Th3HfO8 (Pm-3m) / ML-HSE06 / formation energy: -3.81 eV per atom
CuP2Sr (P4/n) / ML-r2SCAN / formation energy: -0.72 eV per atom
Pt3Sn–ZnO(0001) interface / ML-r2SCAN with HSE06 band edges (remark: this method failed a lab check) / electron barrier: 0.48 eV
interface of Al0.8125In0.1875As with Al0.125In0.875As, strained to In0.625Al0.375As (001) / ML-HSE06 + SOC (remark: this method failed a lab check) / hole barrier from the first layer into the second: -0.30 eV
Rb3WF8 (Cmc21) / ML-r2SCAN+U and HSE06 / electronic permittivity: 2.14
SiO2 covered by crystalline AlAgN2 / ML-r2SCAN (remark: a learned potential made the glass) / unrelaxed work of separation: 1.05 J/m²
K4MgMo3O12 (P-1) / ML-r2SCAN+D4 / formation energy: -2.37 eV per atom
FeO6RuSn (P4_2nm), (100) facet / ML-RPBE / adsorption energy of CO by RPBE: -0.62 eV
Mo2B2O9 (C2), (001) surface, from the bulk band edges / ML-HSE06 / ionization energy: 9.36 eV
Cu2SnTe4 (I-42m) / ML-r2SCAN+rVV10 / formation energy: -0.07 eV per atom
ZnSnAsP (Cc), Sn on Zn's site, in the growth that favours it most / ML-r2SCAN with HSE06 band edges (remark: further charges may be stable) / formation energy with Fermi level in mid gap: 0.79 eV
CeHfO16Th6 (R-3m) / ML-r2SCAN / electronic permittivity: 4.95
Al2Hf2Ir3LiRu2SiZr (Imm2) / ML-r2SCAN / estimated band gap: 0.77 eV
zirconium disilicide (Cmmm), (101) facet / ML-RPBE / adsorption energy of O by RPBE: -1.51 eV
As8Co7Fe (Cm), (021) facet / ML-r2SCAN / adsorption energy of NH3 by r2SCAN: -1.04 eV
Ga2S4Te (I4/m), Sb replacing S, in the growth that favours it most / ML-r2SCAN+rVV10 with HSE06 band edges (remark: further charges may be stable) / formation energy with Fermi level in mid gap: 1.89 eV